Estimates for ideal, clean interfaces

Formula; Theory; Remark; Work of separation [J/m²]
RbBr(110) with a fcc Co(110) overlayer; ML-estimated r2SCAN+rVV10; this method failed a lab check: work of separation; 0.43
PtS2(0001) with an ErSb(100) overlayer; ML-estimated r2SCAN+rVV10; this method failed a lab check: work of separation; 0.68
NiSi2(110) with a SrRuO3(100) overlayer; ML-estimated r2SCAN+rVV10; -; 2.44
CoSn2(101) with a Sr(10-11) overlayer; ML-estimated r2SCAN+rVV10; -; 1.61
Pt3Ge2(001) with a Nb3Ge(111) overlayer; ML-estimated r2SCAN+rVV10; -; 3.51
Ge3N4(10-10) with a B6P(10-11) overlayer; ML-estimated r2SCAN+rVV10; -; 2.78
Ti(0001) in contact with RuO2(110) (rutile type); ML-estimated r2SCAN+rVV10; this method has passed no lab check, and failed one on pairs that react; 7.17
Cu2WS4(001) with a PtGe(001) overlayer; ML-estimated r2SCAN+rVV10; this method failed a lab check: work of separation; 0.47
I4/mmm K2MgH4(001) on Ibam SiS2(010); ML-estimated r2SCAN+rVV10; -; 0.18
hexagonal MoTe2(0001) with a Cu2ZnSiTe4(103) overlayer; ML-estimated r2SCAN+rVV10; -; 0.25
Sr(111) in contact with BaO-terminated BaZrO3(001) (cubic perovskite type); ML-estimated r2SCAN+rVV10; this method failed a lab check: a work of adhesion's change between two substrates; 0.64
perovskite CaSnO3(001) with a V5Si3(100) overlayer; ML-estimated r2SCAN+rVV10; this method failed a lab check: work of separation; 3.34
Tl(10-10) with a FeSn(20-21) overlayer; ML-estimated r2SCAN+rVV10; -; 1.12
I41/amd ScPO4(100) on Fm-3m K2SiF6(111); ML-estimated r2SCAN+rVV10; -; 0.3
P6/mmm MgB2(10-10) on P42/nmc ZrO2(101); ML-estimated r2SCAN+rVV10; this method failed a lab check: work of separation; 2.52
NaInSe2(01-12) with a LuPd(111) overlayer; ML-estimated r2SCAN+rVV10; this method failed a lab check: work of separation; 2.17